Estimated by a model fitted to DFT

Fm-3m Cu(100) on I41/amd Mo2N(001) by estimated r2SCAN+rVV10 => work of separation W_sep 2.99 J/m2